Estimates for ideal, clean interfaces

## Im-3m K(111) on I4/mmm Y2BiO2(001)
ML-predicted r²SCAN+rVV10 results
ideal work of separation (W_sep): 1.29 J m-2

## P6/mmm BaAg5(10-10) on P63/mmc Sr(0001)
ML-predicted r²SCAN+rVV10 results
ideal work of separation (W_sep): 1.52 J m-2

## Zn(0001) on CaF2(111) (fluorite structure)
ML-predicted r²SCAN+rVV10 results
remark: this method failed a lab check: a work of adhesion's change between two substrates
separation work: 0.38 J m-2

## Fm-3m NaH(100) on P-3m1 Rb2PtC2(10-10)
ML-predicted r²SCAN+rVV10 results
ideal work of separation (W_sep): 0.19 J m-2

## Pm-3m TiRu(100) on Cmcm ZrGe2(010)
ML-predicted r²SCAN+rVV10 results
ideal work of separation (W_sep): 4.31 J m-2

## tetragonal WB(001) on TaN(11-20) (P-62m)
ML-predicted r²SCAN+rVV10 results
ideal work of separation (W_sep): 2.54 J m-2

## P-3m1 ThCu2P2(10-11) on P42/mnm NiF2(100)
ML-predicted r²SCAN+rVV10 results
ideal work of separation (W_sep): 0.7 J m-2

## hexagonal TaSi2(0001) on hexagonal WN(0001)
ML-predicted r²SCAN+rVV10 results
ideal work of separation (W_sep): 6.13 J m-2

## hexagonal Ru(0001) on C15 ZrW2(110)
ML-predicted r²SCAN+rVV10 results
ideal work of separation (W_sep): 5.33 J m-2

## hexagonal Tm(0001) on orthorhombic Fe3Al2Si4(001)
ML-predicted r²SCAN+rVV10 results
ideal work of separation (W_sep): 3.87 J m-2

## rhombohedral SbI3(0001) on tetragonal GeO2(110)
ML-predicted r²SCAN+rVV10 results
ideal work of separation (W_sep): 0.25 J m-2

## P-3m1 SiTe2(0001) on Fm-3m KBr(100)
ML-predicted r²SCAN+rVV10 results
remark: this method failed a lab check: work of separation
ideal work of separation (W_sep): 0.2 J m-2

## fcc Ag(111) on tetragonal MoSi2(110)
ML-predicted r²SCAN+rVV10 results
ideal work of separation (W_sep): 2.27 J m-2

## cubic K2SiF6(110) on orthorhombic perovskite NaMgF3(001)
ML-predicted r²SCAN+rVV10 results
ideal work of separation (W_sep): 0.49 J m-2

## corundum-structured Al2O3(0001)/Fe(110) interface
ML-predicted r²SCAN+rVV10 results
remark: this method failed a lab check: a work of adhesion's change between two substrates
separation work: 1.65 J m-2

## orthorhombic P2O5(100) on cubic ScF3(110)
ML-predicted r²SCAN+rVV10 results
ideal work of separation (W_sep): 0.47 J m-2